Machine-learning estimates for possibly hypothetical materials (not calculations).

Ag3ScGeO5 (I41/amd); ML-r²SCAN; hole effective mass: 1.75 mₑ
PCl4 (C2/m, monoclinic); ML-r2SCAN+rVV10; hole effective mass: 4.4 mₑ
Tl4TeO5 (I4/m, tetragonal); ML-r²SCAN; hole effective mass: 1.04 mₑ
MnGe2F6 (C2/m, monoclinic); ML-r2SCAN+U+rVV10; hole effective mass: 2.86 mₑ
CaGe(BO3)2 (C2/c, monoclinic); ML-r²SCAN; hole effective mass: 3.4 mₑ
RbMnICl6 (Cm, monoclinic); ML-r2SCAN+rVV10; hole effective mass: 3.08 mₑ
CuAuS (Cmme); ML-HSE06 with spin-orbit coupling where it matters, averaged at 300 K, over all directions; direction-averaged hole mass from HSE06: 0.52 mₑ
K6Ni5Mo7O22 (potassium nickel molybdenum oxide) (P-1, triclinic); ML-r2SCAN+U; hole effective mass: 7.1 mₑ
KCdMnCl6 (C2/c); ML-r2SCAN+U+rVV10; hole effective mass: 8.7 mₑ
TlCuAsO4 (C2/c); ML-r²SCAN; hole effective mass: 5.5 mₑ
SiPH16C7ClO4 (P-1, triclinic); ML-r2SCAN+rVV10; hole effective mass: 12.8 mₑ
SiSnGe2Se4O4 (Pma2, orthorhombic); ML-r²SCAN; hole effective mass: 1.57 mₑ
K2MnO2 (P-3m1); ML-r2SCAN+U; hole effective mass: 12.5 mₑ
Rb4Li3Ca6Ag3Br22 (P2/m, monoclinic); ML-r2SCAN+rVV10; hole effective mass: 4.8 mₑ
Cs2B10O14(OH)4·H2O (P-1); ML-r²SCAN; hole effective mass: 19.5 mₑ
CaBe2(NH3)2F6 (P-3); ML-r2SCAN+rVV10; hole effective mass: 8.8 mₑ
Tl3CdCl5 (I4/mcm); ML-r2SCAN+U+rVV10; hole effective mass: 1.39 mₑ
Be2GaVN4 (beryllium gallium vanadium nitride) (I-42m, tetragonal); ML-r²SCAN; hole effective mass: 0.95 mₑ
Rb3TlCr6Ga2O14 (P-1, triclinic); ML-r²SCAN; hole effective mass: 16.9 mₑ
MgScInSe4 (magnesium scandium indium selenide) (Imma, orthorhombic); ML-r²SCAN; hole effective mass: 0.84 mₑ
GdTl6Sb2As3O18 (P1, triclinic); ML-r2SCAN+rVV10, without spin-orbit coupling, averaged at 300 K, over all directions; mean hole effective mass m_h*: 2.50 mₑ
Y2MgZrO6 (yttrium magnesium zirconium oxide) (R3, rhombohedral); ML-r²SCAN; hole effective mass: 4.0 mₑ
Ba15CdPt8O24 (barium cadmium platinum oxide) (Pm, monoclinic); ML-r²SCAN; hole effective mass: 2.86 mₑ
KGa2Te6Cl9 (P1, triclinic); ML-r2SCAN+rVV10; hole effective mass: 3.6 mₑ
NaEuW2O8 (C2/c); ML-r²SCAN; hole effective mass: 8.3 mₑ
SrMgSb (C2/m); ML-r2SCAN+rVV10; hole effective mass: 0.65 mₑ
MgZn2CaO4 (magnesium zinc calcium oxide) (P21/m, monoclinic); ML-r²SCAN; hole effective mass: 1.84 mₑ
RbLiHg2Br6 (rubidium lithium mercury bromide) (R-3, rhombohedral); ML-r2SCAN+rVV10; hole effective mass: 3.4 mₑ
Fr2CuH3 (francium copper hydride) (C2/c, monoclinic); ML-r²SCAN; hole effective mass: 2.76 mₑ
C8H4FNO2 (P21/c, monoclinic); ML-r2SCAN+rVV10; hole effective mass: 6.6 mₑ
Li3BaP2 (lithium barium phosphide) (C2/m, monoclinic); ML-r²SCAN; hole effective mass: 0.73 mₑ
Sc2Si3O9 (P-1, triclinic); ML-r²SCAN; hole effective mass: 5.7 mₑ